Within ML-HSE, the (0001) surface of BP in R-3m (from the bulk band edges) is found to have an ionization energy of 5.98 eV.
Within ML-HSE, the (010) facet of ordered Zr0.5Ti0.5S3 in Pm (from the bulk band edges) is found to have an ionization energy of 6.09 eV.
The (100) facet of Y2O2S in Pnnm (from the bulk band edges) was studied in ML-HSE, where its ionization energy equals 5.69 eV.
The (101) facet of BaTi(TaO4)2 in C2/m (from the bulk band edges) was studied in ML-r²SCAN, where its ionization energy equals 7.39 eV.
Within ML-r²SCAN, the (010) surface of Ce4Zr3GeO12 in Cm (from the bulk band edges) is found to have an ionization energy of 3.32 eV.
The (0001) facet of Ag3MnSc3S8 in R-3m (from the bulk band edges) was studied in ML-r2SCAN+rVV10, where its ionization energy equals 4.60 eV.
Within ML-r2SCAN+rVV10, the (130) facet of HfSe3 in Cmcm (from the bulk band edges) is found to have an ionization energy of 5.35 eV.
The (102) facet of Ga2SnS in I-42d (from the bulk band edges) was studied in ML-HSE, where its ionization energy equals 5.00 eV.
Within ML-HSE, the (110) facet of RbNbF6 in Fm-3m (from the bulk band edges) is found to have an ionization energy of 11.03 eV.
The (100) facet of Li10Ta3Cl2F20 in C2 (from the bulk band edges) was studied in ML-HSE, where its ionization energy equals 4.29 eV.
Within ML-r2SCAN+rVV10, the (13-3) facet of Al5As3S3 in Cc (from the bulk band edges) is found to have an ionization energy of 6.05 eV.
The (010) facet of RbTmHfSe4 in P-1 (from the bulk band edges) was studied in ML-HSE (remark: 4f levels left out), where its ionization energy equals 4.63 eV.
The (01-1) facet of SrLa4Mg4Mo2O15 in P-1 (from the bulk band edges) was studied in ML-r2SCAN+U, where its ionization energy equals 4.01 eV.
Within ML-HSE, the (201) facet of C13H9FO3 in P-1 (from the bulk band edges) is found to have an ionization energy of 6.27 eV.
The (001) facet of CuTe2I in P2_1/c (from the bulk band edges) was studied in ML-r2SCAN+rVV10, where its ionization energy equals 5.28 eV.
The (10-12) facet of VO in P6_3/mmc (from the bulk band edges) was studied in ML-r²SCAN, where its ionization energy equals 3.19 eV.